Surrogate-model predictions

| crystal | method | remark | work of separation [J/m^2] |
|---|---|---|---|
| MgPd (100) (Pm-3m)/Nb (111) (Im-3m) interface | surrogate r²SCAN+rVV10 | - | 3.88 |
| C2/m Sr2Ru3O10(100) on R-3m CuAlO2(11-20) | surrogate r²SCAN+rVV10 | this method failed a lab check: work of separation | 1.15 |
| TaO2 (100) (P42/mnm)/Mo3Si (100) (Pm-3n) interface | surrogate r²SCAN+rVV10 | - | 2.75 |
| Ti3AlC (111) (Pm-3m)/Ba5Nb4O15 (0001) (P-3m1) interface | surrogate r²SCAN+rVV10 | this method failed a lab check: work of separation | 2.07 |
| Be (0001) (P63/mmc)/NaHF2 (01-12) (R-3m) interface | surrogate r²SCAN+rVV10 | this method failed a lab check: work of separation | 0.32 |
| F-43m Li2AgSb(100) on Fm-3m Li3Sb(100) | surrogate r²SCAN+rVV10 | - | 1.73 |
| Sn (110) (I41/amd)/V3B2 (100) (P4/mbm) interface | surrogate r²SCAN+rVV10 | - | 3.08 |
| P-62m Pt2Ge(10-11) on Cmcm ScGe(010) | surrogate r²SCAN+rVV10 | - | 3.16 |
| Pt (001) coating on Al-terminated V2AlC (0001) | surrogate r²SCAN+rVV10 | this method has passed no lab check, and failed one on pairs that react | 5.44 |
| Hf3Te2 (001) (I4/mmm)/Rb2TeCl6 (100) (Fm-3m) interface | surrogate r²SCAN+rVV10 | this method failed a lab check: work of separation | 0.17 |
| Hf (0001) (P63/mmc)/BaMoO4 (101) (I41/a) interface | surrogate r²SCAN+rVV10 | this method failed a lab check: work of separation | 1.92 |
| Cmc21 Ag5SbS4(010) on R-3m RbYS2(10-14) | surrogate r²SCAN+rVV10 | - | 0.64 |
| Sr2TiO4 (001) (I4/mmm)/La4Ti3O12 (10-14) (R-3) interface | surrogate r²SCAN+rVV10 | - | 1 |
| Mo3Al2C (100) (P4132)/HoTe (100) (Fm-3m) interface | surrogate r²SCAN+rVV10 | - | 2.03 |
| Au (111) (Fm-3m)/WB2 (10-12) (P63/mmc) interface | surrogate r²SCAN+rVV10 | - | 2.78 |
| ZrRh3 (100) (Pm-3m)/TbHg (100) (Pm-3m) interface | surrogate r²SCAN+rVV10 | - | 4.05 |
| NbP (101) (I41md)/B4C (010) (Cm) interface | surrogate r²SCAN+rVV10 | this method failed a lab check: work of separation | 3.28 |
| I41/a SrMoO4(001) on P-31m SrSb2O6(10-12) | surrogate r²SCAN+rVV10 | - | 1.12 |
| ScNi2 (111) (Fd-3m)/TbZn (111) (Pm-3m) interface | surrogate r²SCAN+rVV10 | - | 3.51 |
| As (0001) (R-3m)/ZnO (0001)A (P63mc) interface | surrogate r²SCAN+rVV10 | this method failed a lab check: work of separation | 0.68 |
| Sb (0001) coating on rutile-type SiO2 (110) | surrogate r²SCAN+rVV10 | this method failed a lab check: a work of adhesion's change between two substrates | 0.34 |
| Ga(010) on OsO2(101) (rutile structure) | surrogate r²SCAN+rVV10 | this method has passed no lab check, and failed one on pairs that react | 2.19 |
| ScAl3 (110) (Pm-3m)/Cs2TeCl6 (110) (Fm-3m) interface | surrogate r²SCAN+rVV10 | this method failed a lab check: work of separation | 1 |
| Nb3B2 (110) (P4/mbm)/Y4C5 (010) (Pbam) interface | surrogate r²SCAN+rVV10 | - | 4 |